Output of a DFT surrogate (not first-principles results).

formula; space group; functional; high-frequency dielectric constant
chromium thorium selenide CrThSe3; Pnma; ML-r2SCAN and r2SCAN+rVV10; 10.4
Mg12Mn5B5PO15; C2/c; ML-r2SCAN+U and HSE06; 4.05